Surrogate-model predictions

estimated HSE06 predicts that a complex of Br on the O sublattice and an extra Cl atom between lattice sites at nearest-neighbour separation in litharge-type SnO has a binding energy (positive if they attract) (Fermi level at the conduction band's bottom) of 0.38 eV.